- amorphous Zr70Mo22Fe5B3: ML-r²SCAN (remark: a learned potential made the glass) energy of formation ΔEf 0.11 eV/atom